Surrogate-model predictions

| Formula | Space group | Case | Method | Result |
|---|---|---|---|---|
| MoS2 | P63/mmc | interstitially diffusing Pt, q = +2, bulk 2H | ML-HSE06 | long-range migration barrier 1.19 eV |
| SnO2 | - | Hf on interstitial sites [+2], rutile | surrogate r2SCAN | migration barrier 1.71 eV |
| InP | F-43m | K_i in the +1 charge state, zinc-blende | surrogate HSE06 | diffusion barrier 1.16 eV |
| CdTe | F-43m | sulfur migration by the vacancy mechanism, zinc-blende, on Te's site, paired with a vacancy of Te, charge +2 | ML-predicted r2SCAN | migration barrier 1.14 eV |